{"compound": "Ti2CuAgRh2", "space_group": "P1", "method": "ML-r2SCAN", "shear modulus of elasticity [GPa]": 53}
{"compound": "Cs2Au3Bi4O8", "space_group": "P6/mmm", "method": "ML-r2SCAN", "shear modulus of elasticity [GPa]": 14.2}
{"compound": "MnCr2F9", "space_group": "C2/c", "method": "ML-r2SCAN+U", "shear modulus of elasticity [GPa]": 38.8}
{"compound": "IrAuZn2", "space_group": "Cmmm", "method": "ML-PBEsol", "shear modulus of elasticity [GPa]": 68}
{"compound": "Y18Ti6Al7Sb5", "space_group": "C2/m", "method": "ML-r2SCAN", "shear modulus of elasticity [GPa]": 43.1}
{"compound": "Zn(NO3)2", "space_group": "R-3", "method": "ML-r2SCAN+U+rVV10", "shear modulus of elasticity [GPa]": 17.3}
{"compound": "Gd4YIn2Si14", "space_group": "R-3m", "method": "ML-r2SCAN", "shear modulus of elasticity [GPa]": 48.9}
{"compound": "NaMoAs2", "space_group": "P-6m2", "method": "ML-r2SCAN+rVV10", "shear modulus of elasticity [GPa]": 31.6}
{"compound": "BiSnNbO6", "space_group": "P4/mmm", "method": "ML-r2SCAN", "shear modulus of elasticity [GPa]": 78}
{"compound": "Ti8Mo2Ge", "space_group": "C2/m", "method": "ML-r2SCAN", "shear modulus of elasticity [GPa]": 50}
{"compound": "LaSc2Mg", "space_group": "P4mm", "method": "ML-r2SCAN", "shear modulus of elasticity [GPa]": 25.2}
{"compound": "Sr3CuMg2", "space_group": "P4/mmm", "method": "ML-r2SCAN", "shear modulus of elasticity [GPa]": 13.7}
{"compound": "La9ScSn2", "space_group": "P4/mmm", "method": "ML-r2SCAN", "shear modulus of elasticity [GPa]": 21.4}
{"compound": "MnFeAg4Rh2", "space_group": "P4/mmm", "method": "ML-r2SCAN", "shear modulus of elasticity [GPa]": 46.9}
{"compound": "CsAlZrO4", "space_group": "Pna21", "method": "ML-r2SCAN", "shear modulus of elasticity [GPa]": 21.5}
{"compound": "CaRhAl4Si2", "space_group": "P4/mmm", "method": "ML-r2SCAN", "shear modulus of elasticity [GPa]": 55}